Task: estimate the ML-r²SCAN+rVV10 result for the (20-23) facet of trigonal Ba3P2Te in P-3m1.
Answer: direction-averaged surface stress (tensile positive) 0.4 N/m

Q: What does ML-DFT-r2SCAN give for the (11-1) surface of BeRe2O8 in P1?
A: The direction-averaged surface stress (tensile positive) is 0.0 N/m.

Q: What does ML-DFT-r2SCAN give for the (10-14) facet of rhombohedral Al2VAsS3 in R3m?
A: The direction-averaged surface stress (tensile positive) is 0.6 N/m.

Q: What does ML-DFT-r2SCAN give for the (11-21) facet of hexagonal V3In2Fe in P6/mmm?
A: The direction-averaged surface stress (tensile positive) is 1.3 N/m.

Task: estimate the ML-DFT-r2SCAN result for the (031) surface of FeIrZn in Imm2.
Answer: direction-averaged surface stress (tensile positive) 2.6 N/m

Q: What does ML-DFT-r2SCAN give for the (123) facet of orthorhombic Y3Pt2Si9 in Immm?
A: The direction-averaged surface stress (tensile positive) is 1.6 N/m.

Q: What does ML-DFT-r2SCAN give for the (401) facet of monoclinic Ti2Ta8Ir in C2/m?
A: The direction-averaged surface stress (tensile positive) is 2.8 N/m.

Q: What does ML-DFT-r2SCAN give for the (10-10) facet of hexagonal La3ZnAlS7 in P63?
A: The direction-averaged surface stress (tensile positive) is 0.4 N/m.

Q: What does ML-r²SCAN+U give for the (101) facet of monoclinic BaV4O9 in P2/c?
A: The direction-averaged surface stress (tensile positive) is 0.3 N/m.

Task: estimate the ML-DFT-r2SCAN result for the (10-10) surface of Mo2C in P63/mmc.
Answer: direction-averaged surface stress (tensile positive) 2.1 N/m

Task: estimate the ML-DFT-r2SCAN result for the (11-20) facet of trigonal ThFe2P2 in P3221.
Answer: direction-averaged surface stress (tensile positive) 0.5 N/m

Q: What does ML-DFT-r2SCAN give for the (001) facet of orthorhombic CdSnAsP in I212121?
A: The direction-averaged surface stress (tensile positive) is 1.2 N/m.